These calculated values have been blurred a little, so none is exact

At the approximate HSE06 level, In on the Ga site paired with a Ga self-interstitial in beta-Ga2O3 shows an ε(+/3+) − Ev of 3.55 eV.
According to approximate HSE06, an oxygen divacancy in theta-Al2O3 (remark: v_O–v_O(+4) has rearranged away from the named sites; v_O–v_O(+4) may not be converged) has a binding energy (isolated defects minus complex) for Fermi energy at the valence band edge of -0.76 eV.
According to approximate HSE06, Ta on the Hf site paired with Zr on the Hf site in ferroelectric orthorhombic HfO2 (remark: some electrons of Ta_Hf–Zr_Hf(-4) may be the host's own; some electrons of Ta_Hf(-4) may be the host's own) has a binding energy (isolated defects minus complex) for (Ta_Hf-Zr_Hf)^{4-} from Ta_Hf^{4-} + Zr_Hf^{0} of -0.53 eV.
At the approximate HSE06 level, P on the C site paired with a missing Si atom in 4H-SiC (#186) (remark: P_C–v_Si(0) can rearrange into a lower defect; P_C–v_Si(-1) can rearrange into a lower defect; P_C–v_Si can rearrange into a lower defect) shows an ε(-/0) − Ev of 1.32 eV.